Surrogate-model predictions

We ran ML-predicted r2SCAN on migration of the Re_Hf–V_Hf pair in HfO₂ (P2₁/c) (monoclinic, 1- charge state) and found that its migration barrier is 3.39 eV.
We ran ML-estimated HSE06 on F incorporated on the N sublattice adjacent to S incorporated on the N sublattice in GaN and found that its pair binding energy (Fermi level at the valence band maximum, positive = bound) is -0.79 eV.